a film of Bi2Te3(0001) on Nd2O3(01-11), lattice match 2 was studied in ML-r²SCAN+rVV10 (remark: this method failed a lab check), where its work of separation equals 0.35 J/m². Ag2 Hf1 Rb2 Te4 (P4_2/mcm, No. 132) was studied in ML-r²SCAN and r²SCAN+rVV10, where its electronic permittivity equals 5.70. Dy2TaMnAl4Rh2 (P1) was studied in ML-r2SCAN meta-GGA, where its phonon-limited resistivity at 300 K equals 86 μΩ cm. Within ML-HSE06 hybrid DFT, Al2 Ge1 Ni1 O6 (R-3, No. 148) is found to have a predicted band gap of 5.45 eV.